compound  symmetry  theory  direct absorption onset at α = 10 μm⁻¹ [eV]
NaCaPSe4  P21/m  ML-r²SCAN+rVV10 shifted to the HSE06 gap  3.50